Surrogate-model predictions

Q: What does surrogate r2SCAN+rVV10 give for I4/m Ti4O5(001) on F-43m GaN(100) (remark: this method failed a lab check: work of separation)?
A: The work of separation is 4.29 J m⁻².

Task: estimate the surrogate r2SCAN+rVV10 result for the PbTe(110)/InI(111) interface.
Answer: work of separation 0.38 J m⁻²

Task: estimate the surrogate r2SCAN+rVV10 result for the MnSb(10-11)/Nb3B2(100) interface.
Answer: work of separation 3.32 J m⁻²

Task: estimate the surrogate r2SCAN+rVV10 result for I4/mcm Co2B(101) on P6/mmm LaZn5(10-10).
Answer: work of separation 3.44 J m⁻²

Q: What does surrogate r2SCAN+rVV10 give for Fm-3m NbC(100) on Fm-3m Co2FeAl(110)?
A: The work of separation is 2.84 J m⁻².

Task: estimate the surrogate r2SCAN+rVV10 result for the Y4C5(110)/MgAu(110) interface.
Answer: work of separation 1.61 J m⁻²

Task: estimate the surrogate r2SCAN+rVV10 result for the As2S3(010)/Sr2SnS4(010) interface.
Answer: work of separation 0.39 J m⁻²

Q: What does surrogate r2SCAN+rVV10 give for the SrGa4(103)/VB(111) interface?
A: The work of separation is 2.43 J m⁻².